Estimated by a model fitted to DFT

Calculations on the nearest-neighbour configuration of N at a site normally held by O and the Ga_Si substitutional defect in ZrSiO4 (I41/amd) with ML-HSE06 yield an energy released by the reaction Ga_Si(-1) + N_O(+2) → Ga_Si–N_O(+1) of 1.46 eV. With ML-predicted HSE06, we obtain for the first-neighbour pair formed by the P-on-Sn substitution and S on the O sublattice in litharge-type SnO a binding energy associated with P_Sn(+1) + S_O(0) → P_Sn–S_O(+1) of 0.34 eV.